Output of a DFT surrogate for known or invented materials (not calculations).

compound & symmetry & case & method & remark & result \\
\hline
a-Ta$_{0.6}$Ba$_{0.4}$O$_{1.9}$ gate dielectric on InSb & - & - & ML-r2SCAN with hybrid band edges & a learned potential made the glass; this method failed a lab check & electron barrier 3.09 eV \\
non-crystalline Te$_{0.91}$Si$_{0.06}$Se$_{0.03}$ & - & - & ML-r2SCAN with HSE06's shift & a learned potential made the glass; this method failed a lab check & predicted Tauc gap 0.55 eV \\
Cs3ErTe3 & C2/m & - & ML-HSE & 4f levels left out & predicted band gap 2.90 eV \\
Zr$_3$Ni$_8$Pt & I4/mcm & (105) slab & ML-GGA-PBEsol & - & work function 4.36 eV \\
Sr$_6$TiO$_8$ & Fm$\bar{3}$m & $\mathrm{H_{i}}$ center & ML-DD-RSH-CAM & further charges may be stable & transition level above valence band (0/-1) 5.27 eV \\
Ca$_2$Mg$_2$GaCuHg$_2$S$_8$ & I$\bar{4}$2m & temperature: 300 K & ML-r²SCAN & - & isotopically pure lattice thermal conductivity 0.92 W/(m K) \\
cubic LaMg$_2$(110) grown on hexagonal LaSeF(0001) & - & - & ML-r2SCAN+rVV10 & this method failed a lab check & work of separation 1.39 J/m² \\
BiSc(BO3)2 & R-3 & Fe on Sc's site, in the growth that favours it most & ML-r2SCAN with HSE06 band edges & further charges may be stable & formation energy with Fermi level in mid gap 0.15 eV \\
SmBi$_7$Se$_{12}$ & Pna2$_1$ & - & ML-r2SCAN+rVV10 & - & bulk modulus 38.1 GPa \\
a-Zr$_{0.58}$B$_{0.16}$Co$_{0.15}$Ta$_{0.11}$ & - & - & ML-r²SCAN & a learned potential made the glass; the modulus is about 15% above a fully relaxed glass's & Young's modulus 95 GPa \\
aluminum nitride & P6$_3$mc & $\mathrm{Si_{Al}}$ center & ML-r²SCAN & further charges may be stable & transition level above valence band (+1/0) 5.28 eV \\
Ca$_2$CdTeSe$_2$ & Cmc2$_1$ & (110) slab & an ML model of the study of adsorption in HSE06+D4 (starting from r2SCAN+rVV10's structures) & - & adsorption energy of S by HSE06+D4 0.09 eV \\